These calculated values have been blurred a little, so none is exact.

With exchange and correlation described by approximate r²SCAN, the segregation energy normalized by the number of defects for a Σ3(112) grain boundary in Mo with S in hole 2 and S for its roomy atom, in a 3-fold cell is about -1.1 eV.
Turning to a Σ17(410) boundary in copper whose small-volume substitutional site is occupied by carbon, the approximate r²SCAN segregation energy normalized by the number of defects amounts to about -0.3 eV.
If you need the segregation energy normalized by the number of defects for a Σ9(221) boundary in rhodium decorated with boron in interstice 1, oxygen in interstice 2 and sulfur in interstice 3, approximate r²SCAN gives about -1.00 eV.
Applied to the Ru (10-13) GB with a vacancy at the compressed site, approximate r2SCAN (Ansatz, relaxing) gives the segregation energy normalized by the number of defects as about -0.44 eV.
Applied to the Σ3(112) grain boundary of copper with solute O in interstice 1, approximate r²SCAN gives the segregation energy normalized by the number of defects as -1.19 eV.
In the approximate HSE06 (Ansatz, on a learned potential's structure, coarse mesh) description of the O-doped Cu Σ17(410) grain boundary (spacious substitutional site), the segregation energy normalized by the number of defects is -0.99 eV.
Based on approximate r2SCAN (Ansatz, relaxing), the segregation energy normalized by the number of defects for a Σ3(112) copper grain boundary containing an open-site vacancy is estimated at -0.9 eV.
Approximate r²SCAN segregation energy normalized by the number of defects for a Σ7 (123) boundary in rhodium with fluorine occupying interstitial position 1: about -1.89 eV.
We consider a Σ = 11 (332) boundary in molybdenum containing a monovacancy at its most spacious host site, for which the approximate r2SCAN (VASP, on a learned potential's structure, cutoff ev: 450, mesh ang: 32, semicore: True) segregation energy normalized by the number of defects is about -3.1 eV.
For a Σ13(320) grain boundary in Rh with S in hole 1 and P for its roomy atom and P for its tight atom, approximate r2SCAN (Ansatz, on a learned potential's structure, mesh ang: 32) gives the segregation energy normalized by the number of defects as about -1.70 eV.
For the segregation energy normalized by the number of defects of a Σ27(115) copper grain boundary with sulfur replacing the host atom at the spacious site, approximate r2SCAN (Ansatz, on a learned potential's structure, mesh ang: 45) yields about -0.66 eV.
The table lists the approximate r2SCAN (Ansatz, on a learned potential's structure, mesh ang: 32) segregation energy normalized by the number of defects for the Σ3(112) grain boundary of rhodium with solute O in interstice 2 as about -0.53 eV.
With the approximate r2SCAN (Ansatz, relaxing) functional, the segregation energy normalized by the number of defects for a (11-22) grain boundary in Ru with C at interstitial sites 2 and 3 works out to about -0.81 eV.
If approximate r²SCAN is used for a Σ11(113) grain boundary in Ir with Si for its tight atom, the resulting segregation energy normalized by the number of defects is 0.28 eV.
For a Σ9(114) grain boundary in Mo with O at interstitial sites 1 and 3, approximate r2SCAN (VASP, on a learned potential's structure, cutoff ev: 450, mesh ang: 32, semicore: True) gives the segregation energy normalized by the number of defects as about -2.59 eV.
